Task: estimate the ML-r2SCAN, quasi-harmonic to first order result for Ga<sub>2</sub>Nb<sub>3</sub>Ti<sub>12</sub>P (P2/c, no. 13).
Answer: r2SCAN-calculated average linear thermal expansivity at T = 300 K 8.1 10⁻⁶/K

Task: estimate the ML-r2SCAN, quasi-harmonic to first order result for ordered Hf<sub>0.5</sub>Zr<sub>0.5</sub>B<sub>2</sub> (P6/mmm, no. 191).
Answer: r2SCAN-calculated average linear thermal expansivity at T = 300 K 5.1 10⁻⁶/K

Q: What does ML-r2SCAN, quasi-harmonic to first order give for GaRhMg (P-62m, no. 189)?
A: The r2SCAN-calculated average linear thermal expansivity at T = 300 K is 13.7 10⁻⁶/K.

Q: What does ML-r2SCAN, quasi-harmonic to first order give for Au<sub>3</sub>Nb<sub>2</sub> (P4/m, no. 83)?
A: The r2SCAN-calculated average linear thermal expansivity at T = 300 K is 10.6 10⁻⁶/K.

Task: estimate the ML-r²SCAN result for SnHf<sub>3</sub>O<sub>4</sub> (P1, no. 1).
Answer: α<sub>V</sub>/3 at 300 K 6.8 10⁻⁶/K

Task: estimate the ML-r²SCAN result for Gd2BeSiO6 (R-3).
Answer: α<sub>V</sub>/3 at 300 K 8.6 10⁻⁶/K

Q: What does ML-r2SCAN, quasi-harmonic to first order give for trisilicon tetranitride (I-43d, no. 220)?
A: The r2SCAN-calculated average linear thermal expansivity at T = 300 K is 1.6 10⁻⁶/K.

Task: estimate the ML-r²SCAN result for As<sub>16</sub>S<sub>17</sub> (P1, no. 1).
Answer: α<sub>V</sub>/3 at 300 K 19.8 10⁻⁶/K

Task: estimate the ML-r2SCAN, quasi-harmonic to first order result for Sr2Bi2O5 (Pnma).
Answer: r2SCAN-calculated average linear thermal expansivity at T = 300 K 11.6 10⁻⁶/K

Task: estimate the ML-r²SCAN result for Ni<sub>3</sub>BBrO<sub>8</sub> (I-4m2, no. 119).
Answer: α<sub>V</sub>/3 at 300 K 7.6 10⁻⁶/K

Task: estimate the ML-r2SCAN, quasi-harmonic to first order result for Mn3Al2B2 (P31m).
Answer: r2SCAN-calculated average linear thermal expansivity at T = 300 K 12.1 10⁻⁶/K

Q: What does ML-r2SCAN, quasi-harmonic to first order give for MnAlN2 (P4/mmm)?
A: The r2SCAN-calculated average linear thermal expansivity at T = 300 K is 8.2 10⁻⁶/K.

Q: What does ML-r²SCAN give for InMnRh<sub>2</sub> (Fm-3m, no. 225)?
A: The α<sub>V</sub>/3 at 300 K is 10.9 10⁻⁶/K.

Task: estimate the ML-r²SCAN result for holmium monotelluride (P6<sub>3</sub>/mmc, no. 194).
Answer: α<sub>V</sub>/3 at 300 K 12.7 10⁻⁶/K

Q: What does ML-r2SCAN, quasi-harmonic to first order give for NaScHfO4 (Ibca)?
A: The r2SCAN-calculated average linear thermal expansivity at T = 300 K is 8.7 10⁻⁶/K.

Q: What does ML-r2SCAN+rVV10, quasi-harmonic to first order give for SnAg<sub>3</sub>Te<sub>4</sub> (I-42m, no. 121)?
A: The r2SCAN-calculated average linear thermal expansivity at T = 300 K is 6.3 10⁻⁶/K.

Q: What does ML-r2SCAN, quasi-harmonic to first order give for ordered Mg<sub>0.5</sub>Cd<sub>0.5</sub>S (I-42d, no. 122)?
A: The r2SCAN-calculated average linear thermal expansivity at T = 300 K is 4.7 10⁻⁶/K.

Q: What does ML-r2SCAN, quasi-harmonic to first order give for Ga2Si2O7 (C2/c)?
A: The r2SCAN-calculated average linear thermal expansivity at T = 300 K is 2.7 10⁻⁶/K.

Task: estimate the ML-r²SCAN result for ordered MgSe<sub>0.8</sub>S<sub>0.2</sub> (R3m, no. 160).
Answer: α<sub>V</sub>/3 at 300 K 5.6 10⁻⁶/K

Q: What does ML-r2SCAN, quasi-harmonic to first order give for CeMnAl2 (Cmcm)?
A: The r2SCAN-calculated average linear thermal expansivity at T = 300 K is 14.0 10⁻⁶/K.

Task: estimate the ML-r²SCAN result for Sc<sub>4</sub>Y<sub>8</sub>Ge<sub>3</sub>S<sub>9</sub> (Cmme, no. 67).
Answer: α<sub>V</sub>/3 at 300 K 11.0 10⁻⁶/K

Q: What does ML-r2SCAN, quasi-harmonic to first order give for PdSc<sub>6</sub>C<sub>4</sub> (I4<sub>1</sub>/a, no. 88)?
A: The r2SCAN-calculated average linear thermal expansivity at T = 300 K is 8.0 10⁻⁶/K.

Q: What does ML-r²SCAN give for Ga<sub>7</sub>RhSr<sub>2</sub> (P-4m2, no. 115)?
A: The α<sub>V</sub>/3 at 300 K is 16.6 10⁻⁶/K.

Task: estimate the ML-r2SCAN, quasi-harmonic to first order result for Hg<sub>8</sub>AgMg<sub>4</sub>Na<sub>2</sub> (P4, no. 75).
Answer: r2SCAN-calculated average linear thermal expansivity at T = 300 K 27.6 10⁻⁶/K

Task: estimate the ML-r²SCAN result for CaRhSn (Pnma).
Answer: α<sub>V</sub>/3 at 300 K 12.7 10⁻⁶/K

Task: estimate the ML-r²SCAN result for RhRuZnHf<sub>5</sub> (P-3m1, no. 164).
Answer: α<sub>V</sub>/3 at 300 K 8.0 10⁻⁶/K

Q: What does ML-r2SCAN, quasi-harmonic to first order give for Fe<sub>2</sub>MgB<sub>4</sub> (Immm, no. 71)?
A: The r2SCAN-calculated average linear thermal expansivity at T = 300 K is 7.9 10⁻⁶/K.

Q: What does ML-r²SCAN give for W<sub>3</sub>Sn (Fm-3m, no. 225)?
A: The α<sub>V</sub>/3 at 300 K is 6.6 10⁻⁶/K.

Q: What does ML-r²SCAN give for Cu<sub>2</sub>In<sub>2</sub>Mn<sub>3</sub>Y<sub>5</sub> (P6<sub>3</sub>/mmc, no. 194)?
A: The α<sub>V</sub>/3 at 300 K is 13.3 10⁻⁶/K.

Task: estimate the ML-r2SCAN+rVV10 result for trilithium heptaphosphide (P2<sub>1</sub>2<sub>1</sub>2<sub>1</sub>, no. 19).
Answer: α<sub>V</sub>/3 at 300 K 23.4 10⁻⁶/K

Q: What does ML-r²SCAN give for Bi3TiTaO9 (P21)?
A: The α<sub>V</sub>/3 at 300 K is 8.6 10⁻⁶/K.

Q: What does ML-r²SCAN give for strontium pernitride (Pmmn, no. 59)?
A: The α<sub>V</sub>/3 at 300 K is 17.9 10⁻⁶/K.